Estimated by a model fitted to DFT

Compound & Space group & Case & Method & Remark & Result \\
\hline
wurtzite AlN & - & one Fe atom in an interstitial position and Si on the N sublattice side by side & ML-HSE06 & - & Fermi-level-dependent binding energy at the valence band's top -1.67 eV \\
ZnS & F-43m & diffusing Ta interstitials in the +2 charge state, zinc-blende & surrogate HSE06 & - & hopping barrier for long-range diffusion 1.2 eV \\
bixbyite Y2O3 & - & C occupying one O site and a single Si atom replacing Y side by side & ML-predicted HSE06 & - & energy lowering upon pairing, C_O(-1) + Si_Y(+1) → C_O–Si_Y(0) 1.99 eV \\
monoclinic HfO2 & P21/c & Nb_Hf substitution next to substitutional Nb on the Hf sublattice & ML-HSE06 & shallow levels aren't counted & thermodynamic charge transition level (+1/0) from the valence band 3.73 eV \\
diamond & - & Ge replacing a C atom next to Na at a C site & estimated HSE06 & shallow levels aren't counted & (+1/0) level measured from the valence band maximum 1.53 eV \\
zinc-blende BAs & - & In on B's site next to interstitial Ni & ML-HSE06 & - & binding energy (positive if they attract) (In_B(0) + Ni_i(0) → In_B–Ni_i(0)) 0.02 eV \\
A-La2O3 & - & N on O's site next to W on La's site & ML-predicted HSE06 & shallow levels aren't counted & -1/-2 level relative to the VBM 4.6 eV \\
2H-MoS2 & P63/mmc & Cl_S-Y_Mo complex & ML-predicted HSE06 & - & binding energy (positive if they attract) (Cl_S(+1) + Y_Mo(-2) → Cl_S–Y_Mo(-1)) 1.42 eV \\
zinc-blende CdTe & F-43m & interstitial Cd next to interstitial Ni & ML-estimated HSE06 & - & binding energy (positive if they attract) (between neutral defects) 0.34 eV \\
hexagonal GaN & - & C interstitial beside substitutional S on the N sublattice & ML-HSE06 & - & binding energy (Fermi level at the conduction band's bottom) 0.58 eV \\
wurtzite ZnO & - & Mo in place of one Zn atom next to S in place of one O atom & ML-estimated HSE06 & shallow levels aren't counted & thermodynamic charge transition level (+1/0) from the valence band 2.49 eV \\
zinc-blende GaAs & F-43m & Ca on Ga's site next to Fe on Ga's site & ML-estimated HSE06 & - & binding energy with the Fermi level at the valence band's top 0.25 eV \\
fluorite CaF2 & - & Ni at an interstitial site directly beside interstitial Cu & ML-predicted HSE06 & - & charge-conserving binding energy for Cu_i(+1) + Ni_i(0) → Cu_i–Ni_i(+1) 0.52 eV \\
zinc-blende SiGe & - & N_Si-F_i pair, an ordered alloy & ML-HSE06 & shallow levels aren't counted & ε(+1/0) above the valence band maximum 0 eV \\
4H-SiC & P63mc & nearest-neighbour pair of S on the C sublattice and S substituting for C & surrogate HSE06 & - & fixed-charge binding energy for S_C(0) + S_C(0) → S_C–S_C(0) 0.27 eV \\
bixbyite In2O3 & - & W substituting for In beside Ca replacing an In atom & surrogate HSE06 & - & binding energy, neutral complex from neutral partners 3.34 eV \\
monoclinic ZrO2 & - & one Ca atom in place of a host Zr atom as a nearest neighbour of the Cu-on-Zr substitution & estimated HSE06 & shallow levels aren't counted & transition level for -3/-4 relative to the VBM 2.54 eV \\
θ-Al2O3 & - & Se on the O sublattice with the Be_Al substitutional defect as its nearest neighbour & ML-HSE06 & shallow levels aren't counted & thermodynamic charge transition level (+3/+1) from the valence band 0.94 eV \\
β-Ga2O3 & - & C-on-O substitution directly beside substitutional Mo on the Ga site & estimated HSE06 & - & fixed-charge binding energy (q = +3) -0.03 eV \\
Si2N2O & Cmc21 & single F atom replacing N and the B_Si substitutional defect on neighbouring sites & surrogate HSE06 & - & neutral complex dissociation energy 3.92 eV \\
wurtzite BeO & P63mc & single Cl interstitial immediately neighbouring one Si atom in place of a host Be atom & ML-predicted HSE06 & - & binding energy associated with Si_Be(0) + Cl_i(-1) → Si_Be–Cl_i(-1) 1.9 eV \\
InGaZnO4 & P2/m & Lu on In's site next to interstitial vanadium (V, which isn't a vacancy), an ordered alloy & ML-HSE06 & - & association energy for Lu_In^× + vanadium_i^•• ⇌ (Lu_In–vanadium_i)^•• (positive if bound) 0.19 eV \\
beta-Si3N4 & P63/m & interstitial Cr next to interstitial Si & surrogate HSE06 & shallow levels aren't counted & +2/+1 level relative to the VBM 2.4 eV \\
sphalerite ZnTe & - & nearest-neighbour pair of an interstitial Li atom and the Se_Te substitutional defect & surrogate HSE06 & - & binding energy with pair and constituents neutral 0.07 eV \\
HfZrO4 & Pc & Si substituting for Zr and one Al atom in place of a host Hf atom on neighbouring sites, an ordered alloy & ML-HSE06 & shallow levels aren't counted & energy of the 0/-1 transition below the conduction band bottom 4.45 eV \\
alpha-SnO & - & first-neighbour pair formed by the F-on-O substitution and substitutional Sc on the Sn site & ML-HSE06 & shallow levels aren't counted & thermodynamic charge transition level (+2/0) from the valence band 0.04 eV \\
tetragonal GeO2 & - & 1NN complex of Sb substituting for Ge with the P-on-Ge substitution & estimated HSE06 & shallow levels aren't counted & energy of the +2/0 transition above the valence band top 3.18 eV \\
silicon & - & interstitial N atom in charge state 0 & surrogate r2SCAN & - & migration energy 1.01 eV \\
cubic Sc2O3 & Ia-3 & single Ba atom replacing Sc in the first coordination shell of one Mn atom in an interstitial position & ML-predicted HSE06 & shallow levels aren't counted & transition level above valence band (+2/+1) 2.12 eV \\
α-quartz SiO2 & - & C on Si's site next to interstitial N & ML-estimated HSE06 & - & binding energy associated with C_Si(+1) + N_i(+1) → C_Si–N_i(+2) 1.79 eV \\
2H-WSe2 & - & Lu on W's site next to N on Se's site & ML-HSE06 & shallow levels aren't counted & (0/-1) level measured from the valence band maximum 0.48 eV \\